Surrogate-model predictions

{"compound": "Ca₃SnO(100)/PtS(101) junction", "method": "surrogate r2SCAN+rVV10", "work of interfacial separation [J m-2]": 1.65}
{"compound": "RuO₂(101)/NdAlO₃(10-11) junction", "method": "surrogate r2SCAN+rVV10", "remark": "this method failed a lab check: work of separation", "work of interfacial separation [J m-2]": 1.39}